compound; symmetry; theory; magnetic moment per atom [μB/atom]
Pd₅Ba₂Sb; No. 107; ML-r2SCAN; 0.000
SrLaAlTiO6; P42/mmc; ML-r2SCAN; 0.000